A fitted model's guesses for real and hypothetical materials (not simulated directly)

P in an interstitial position (P_i) in tetragonal ordered In0.75Al0.25Sb (I-42m) was studied in an ML model of the study of a defect (r2SCAN+rVV10, against HSE06's band edges) (remark: further charges may be stable), where its defect formation energy (DFE) with E_F at the center of the band gap, under defect-favoring growth conditions equals 2.72 eV.
Within ML-HSE06, monoclinic ordered Cs0.5Na0.5NO3 (C2/c) is found to have a high-frequency dielectric constant of 2.18.
Within ML-r²SCAN, Tc in Cu at 550 K is found to have a free energy of solute segregation to grain boundaries of -0.30 eV.
Within ML-r2SCAN+rVV10, orthorhombic K2SnI4 (Cmmm) is found to have a predicted band gap of 2.78 eV.
Within ML-HSE06 with spin-orbit coupling where it matters, averaged at 300 K, over all directions, monoclinic Cu2MgSiTeS3 (Cm) is found to have an average hole effective mass (HSE06) of 0.83 m_e.
Within ML-r²SCAN, a TaPt3/Ge(001) Schottky contact is found to have an interfacial energy σ of 0.76 J m-2.
Within ML-r2SCAN+rVV10, glassy W-Si-Sn-Hf-O (cation ratio W:Si:Sn:Hf = 54:20:16:10) (remark: a learned potential made the glass) is found to have a ΔE_f of -2.39 eV/atom.
glassy Se-Sc-Te-Sb (28 at.% Sc, 28 at.% Te and 12 at.% Sb, balance Se) was studied in ML-r2SCAN+rVV10 (remark: a learned potential made the glass), where its density equals 4.93 g/cm3.
Within ML-r²SCAN, glassy Se-Ge-S (13 at.% Ge and 8 at.% S, balance Se) (remark: a learned potential made the glass) is found to have a static k value of 7.6.
InSb(110) grown on Sc2Se3(001) was studied in ML-r2SCAN+rVV10 (remark: this method failed a lab check), where its work per unit area to separate the interface into two free surfaces equals 0.39 J m-2.
Within ML-r2SCAN+rVV10, a dilute Zr solute in Zn (R-3m) is found to have a heat of solution ΔH_sol from the pure element of -0.28 eV.
Within ML-r²SCAN, ScPdMgSn (F-43m) is found to have a G-modulus of 24.9 GPa.
orthorhombic VPd3 (Pmmn) was studied in ML-r²SCAN, where its formation energy from the elements equals -0.28 eV/atom.
Within ML-r²SCAN, the (100) surface of monoclinic Pa2Zr3Sn4 (P21/c) is found to have a surface formation energy of 1.27 J m-2.
trigonal SiSb4Te4 (P-3m1) was studied in ML-r2SCAN+rVV10, where its formation energy from the elements equals -0.01 eV/atom.
Within ML-r²SCAN, orthorhombic Mg8Zn2Ga (Immm) is found to have an ω_p of 5.67 eV.
Within ML-r²SCAN, the HfO2/largely disordered ScSr interface, interfacial oxygen 7 nm⁻² (remark: a learned potential made the glass; this method failed a lab check) is found to have an effective work function of the metal on the dielectric of 3.28 eV.
In0.9375Ga0.0625As/In0.3125Al0.6875As on GaAs(001) was studied in ML-HSE06 + SOC (remark: this method failed a lab check), where its E_c(In0.3125Al0.6875As) - E_c(In0.9375Ga0.0625As) equals 0.88 eV.
Within ML-r²SCAN, monoclinic Ni4Y3Sc2 (C2/m) is found to have a formation energy from the elements of -0.34 eV/atom.
Within ML-r2SCAN+rVV10, Sn3WO6 (Pc) is found to have a formation energy from the elements of -1.77 eV/atom.
triclinic Hf2ScTa3Zn9Cu3 (P1) was studied in ML-r²SCAN, where its G-modulus equals 70 GPa.
the hexagonal La(0001)/rhombohedral InSe(0001) interface was studied in ML-r2SCAN+rVV10 with HSE06 band edges (remark: this method failed a lab check), where its n-type Schottky barrier equals 0.70 eV.
The (131) surface of orthorhombic Sr6Al6Sn2O19 (Cmc21) (from the bulk band edges) was studied in ML-HSE06, where its VBM depth below vacuum equals 6.89 eV.
Within ML-r2SCAN+rVV10, glassy As-S-Ge (39 at.% S and 18 at.% Ge, balance As) (remark: a learned potential made the glass) is found to have a density of 3.67 g/cm3.
Within ML-r2SCAN+rVV10, Pbcn CaNb2O6(100) on P4/nmm BiOI(001) (remark: this method failed a lab check) is found to have a work per unit area to separate the interface into two free surfaces of 0.33 J m-2.
Within ML-r²SCAN, the (101) surface of tetragonal Hg2PoSe (I-42d) is found to have a ΔE_ads(H2O) at the r²SCAN level of -0.26 eV.
Within ML-r²SCAN, cubic CaGdTl2 (Fm-3m) is found to have a G-modulus of 22.0 GPa.
WMnRu (Amm2) was studied in ML-r²SCAN, where its incompressibility equals 228 GPa.
Zr3Ni2 (I4132) was studied in ML-r2SCAN, from the Fermi surface, where its average unscreened plasma frequency equals 1.94 eV.
Within an ML model of the study of a defect (r2SCAN, against HSE06's band edges), Li in an interstitial position (Li_i) in triclinic Sc4Hf3O12 (P1) (remark: further charges may be stable) is found to have a defect formation energy (DFE) with E_F at the center of the band gap, under defect-favoring growth conditions of -0.35 eV.
Within ML-r2SCAN+rVV10, TiAl(101) grown on Si(110), fit 3 (remark: this method failed a lab check) is found to have a work per unit area to separate the interface into two free surfaces of 3.01 J m-2.
Within an ML model of a dielectric-dependent hybrid + SOC, KNbO3/Y0.5Bi0.5Sc0.75Lu0.25O3 on YLuO3(001) (remark: this method failed a lab check) is found to have an E_c(Y0.5Bi0.5Sc0.75Lu0.25O3) - E_c(KNbO3) of 2.03 eV.